Surrogate-model predictions

Formula; Case; Theory; Binding energy (positive if they attract) (Fe_Ga(-1) + La_Ga(0) → Fe_Ga–La_Ga(-1)) [eV]
gallium nitride (GaN); Fe–La complex (Fe_Ga–La_Ga); ML-predicted HSE06; 0.18